Surrogate-model predictions for real and hypothetical materials.

ML-r²SCAN+rVV10 run on Immm Nb3B4(001) on P21/m Bi2In4S9(001) (remark: this method failed a lab check) finished: work per unit area to separate the interface into two free surfaces = 2.75 J/m^2
ML-r²SCAN run on TiC on c-BN(001) finished: γ_int = 2.51 J/m^2
ML-r²SCAN with HSE06 band edges run on strontium tantalum fluoride SrTaF7 (P21/m), Au_Ta (remark: further charges may be stable) finished: E(-1/0) - E_VBM = 3.03 eV
ML-r²SCAN+rVV10 run on amorphous Sb37P7Se56 (remark: a learned potential made the glass) finished: modulus of elasticity = 19.4 GPa
ML-r²SCAN+rVV10 run on 1L-PbI2 supported on Sn (101) finished: W_ad (unrelaxed) = 0.22 J/m^2
ML-r²SCAN run on crystalline IrNi in contact with amorphous HfO2 (remark: a learned potential made the glass) finished: W_sep (unrelaxed) = 1.56 J/m^2
ML-r²SCAN run on Ti2AgPt3 intermetallic (Pm) finished: rigidity modulus = 65 GPa
ML-r²SCAN+U and HSE06 run on strontium calcium fluoride Sr2Ca7F18 (P-1) finished: ε(0) = 8.2